| Crystal | Method | Remark | ΔEf [eV per atom] |
|---|---|---|---|
| amorphous Al64Mo36 oxide | ML-r2SCAN+rVV10 | a learned potential made the glass | -2.81 |
| Co81Ti3B16 metallic glass | ML-DFT-r2SCAN | a learned potential made the glass | 0.03 |